Estimates for ideal, clean interfaces

Calculations on a film of tetragonal Cu2CdSnS4(001) on orthorhombic SiS2(110) with ML-r2SCAN+rVV10 yield an interfacial work of separation of 0.19 J/m².

Calculations on a film of hexagonal Co(0001) on A15 Cr3Si(100) with ML-r2SCAN+rVV10 yield an interfacial work of separation of 4.78 J/m².

With ML-r2SCAN+rVV10, we obtain for I41/amd CaCrO4(100) on P63/mmc Li3P(0001) an interfacial work of separation of 0.73 J/m².

Calculations on Fe(110) on V2O5(001) (shcherbinaite structure) with ML-r2SCAN+rVV10 (remark: this method failed a lab check: a work of adhesion's change between two substrates) yield an interfacial work of separation of 1.58 J/m².